Estimates from a network trained on simulations for possibly hypothetical materials (not first-principles results):

[ML-r2SCAN+rVV10] monoclinic Fe2 Ga4 O12 Zn3 (C2, #5): magnetisation = 0.004 T